Estimated by a model fitted to DFT

monoclinic HfO2 [P21/c], first-neighbour pair formed by the C_O substitutional defect and substitutional Ni on the Hf site; ML-estimated HSE06; binding energy (positive if they attract) (C_O(0) + Ni_Hf(-2) → C_O–Ni_Hf(-2)): 1.36 eV
4H-carborundum, arsenic replacing carbon adjacent to a vanadium interstitial; ML-estimated HSE06; binding energy of the complex (> 0 is attractive) for (As_C-vanadium_i)³⁺ from As_C¹⁺ + vanadium_i²⁺: -0.66 eV